Estimated by a model fitted to DFT

Task: estimate the ML-predicted r2SCAN+rVV10 result for the tetragonal dicobalt boride (101)/orthorhombic calcium titanate (001) interface (remark: this method failed a lab check: work of separation).
Answer: work of separation 1.21 J/m²